# Surrogate-model predictions

amorphous Si76Mo24 oxynitride with 13% N
functional: ML-r2SCAN+rVV10
remark: a learned potential made the glass
Young's modulus: 77 GPa

amorphous Ta76W13Ga11 oxide
functional: ML-r2SCAN+rVV10
remark: a learned potential made the glass
Young's modulus: 77 GPa

Co0.6B0.26Zr0.14 glass
functional: ML-r²SCAN
remark: a learned potential made the glass; the modulus is about 15% above a fully relaxed glass's
Young's modulus: 179 GPa

amorphous Ca75H17O8 at 2.060 g/cm³
functional: ML-r2SCAN+rVV10
remark: a learned potential made the glass
Young's modulus: 27.1 GPa

Co0.72Si0.16Ba0.12 glass
functional: ML-r²SCAN
remark: a learned potential made the glass; the modulus is about 15% above a fully relaxed glass's
Young's modulus: 83 GPa

Ni0.49Si0.4W0.11 glass
functional: ML-r²SCAN
remark: a learned potential made the glass; the modulus is about 15% above a fully relaxed glass's
Young's modulus: 163 GPa

Al0.55B0.41Ge0.04Ox glass
functional: ML-r2SCAN+rVV10
remark: a learned potential made the glass
Young's modulus: 101 GPa

In0.76Si0.19Ga0.05Ox glass
functional: ML-r2SCAN+rVV10
remark: a learned potential made the glass
Young's modulus: 99 GPa

Se0.55Sb0.4As0.05 glass
functional: ML-r2SCAN+rVV10
remark: a learned potential made the glass
Young's modulus: 19.4 GPa

Zr0.49Ni0.3Li0.15Lu0.06 glass
functional: ML-r²SCAN
remark: a learned potential made the glass; the modulus is about 15% above a fully relaxed glass's
Young's modulus: 65 GPa

Sb0.3Ge0.28Te0.27Se0.15 glass
functional: ML-r2SCAN+rVV10
remark: a learned potential made the glass
Young's modulus: 27.7 GPa

In0.53Si0.24Al0.15Sn0.08Ox glass
functional: ML-r2SCAN+rVV10
remark: a learned potential made the glass
Young's modulus: 101 GPa

calcium silicon oxynitride glass (Ca0.62Si0.38O0.84N0.36)
functional: ML-r2SCAN+rVV10
remark: a learned potential made the glass
Young's modulus: 90 GPa

amorphous La4Se38S58
functional: ML-r2SCAN+rVV10
remark: a learned potential made the glass
Young's modulus: 11.4 GPa

Zn0.49Ga0.31Sn0.2Ox glass
functional: ML-r2SCAN+rVV10
remark: a learned potential made the glass
Young's modulus: 108 GPa

Al0.55Zr0.39Hf0.06Ox glass
functional: ML-r2SCAN+rVV10
remark: a learned potential made the glass
Young's modulus: 148 GPa